ML estimates for real and hypothetical materials (not simulated directly).

Within an ML model of the study of adsorption in HSE06+D4 (starting from r2SCAN's structures), the (110) surface of LiAgIn2Te4 (I-4) is found to have a sulfur adsorption energy E_ads at the HSE06-D4 level of 0.19 eV.
Si0.03125Ge0.96875/Si0.875Ge0.125 on GaAs(110) was studied in ML-HSE06 with spin–orbit coupling (remark: this method failed a lab check), where its VBO (first layer relative to the second layer) equals 0.51 eV.
Bi in Mo at 750 K was studied in ML-r2SCAN, where its Gibbs energy of GB segregation equals -1.61 eV.
Within ML-r2SCAN, BaGd2Al8Ag4Au6 (I4/mmm) is found to have a predicted electronic band gap of 0.00 eV.
O replacing N (O_N) in cubic BN was studied in ML-r2SCAN with HSE06 band edges (remark: further charges may be stable), where its transition level ε(+1/0) measured from the VBM equals 5.49 eV.
the LaIr2P2(0001) surface (P3_221) (from the bulk band edges) was studied in ML-r2SCAN, where its ionization potential (IP) equals 4.11 eV.
Within ML-r2SCAN+rVV10, La4LuIrS5 (I4/mmm) is found to have a bulk modulus K of 86 GPa.
Within an ML model of the study of adsorption in HSE06 (starting from r2SCAN's structures), the (221) surface of TiGaIr2 (Cmcm) is found to have a H adsorption energy (HSE06) of -0.81 eV.
Within ML-r2SCAN+rVV10, Cu2HgGeS4(001) covered by β-Co(100) (remark: this method failed a lab check) is found to have a work of interfacial separation of 1.86 J/m^2.
monolayer GaTe on PdBi2 was studied in ML-r2SCAN+rVV10, where its unrelaxed work of adhesion equals 0.27 J/m^2.
Within ML-r2SCAN, the Cr2(TeO4)(TeO3)2(110) surface (C2/c) is found to have an ionization potential (IP) of 5.51 eV.
Within ML-r2SCAN+rVV10, a Cu3Au(111) contact to SnS2 monolayer is found to have an unrelaxed work of adhesion of 1.33 J/m^2.
Within ML-r2SCAN, amorphous tantalum germanium titanium oxide (Ta0.84Ge0.1Ti0.06O2.42) (remark: a learned potential made the glass) is found to have a zero-frequency dielectric constant of 17.8.
Within ML-r2SCAN, FrLiAm2O4 (Imm2) is found to have a plasma frequency of 0.77 eV.
Within ML-HSE06, Cl replacing S (Cl_S) in Rb3La2CeS6 (C2/m) (remark: further charges may be stable) is found to have a transition level ε(0/-1) measured from the VBM of 3.02 eV.
Within ML-r2SCAN, the RbTi3N4(10-14) surface (R-3m) is found to have an E_vac − E_F of 2.27 eV.
the Te5S4(111) surface (P2_1/c) was studied in ML-r2SCAN+rVV10, where its surface energy equals 0.21 J/m^2.
Within ML-r2SCAN, Mo2Mn9Si3 (P-3m1) is found to have a modulus of elasticity in shear of 85 GPa.
Within ML-r2SCAN, ordered Cd0.4Zn0.6O (P3m1) is found to have a heat of formation of -1.41 eV/atom.
GeV2O7 (Pa-3) was studied in ML-r2SCAN+rVV10, where its heat of formation equals -2.27 eV/atom.
Ba2YMg3Rh3Au3 (Cmcm) was studied in ML-r2SCAN, where its bulk modulus K equals 61 GPa.
C16H38I2N4O2 (P-1) was studied in ML-r2SCAN+rVV10, where its bulk modulus K equals 11.7 GPa.
NaMn2Tl2VBr10 (Fm-3m) was studied in ML-r2SCAN+U+rVV10, where its effective mass of electrons equals 3.7 m₀.
Within ML-r2SCAN, C dissolved in Co (hcp) at 700 K is found to have a Gibbs energy of GB segregation of -0.55 eV.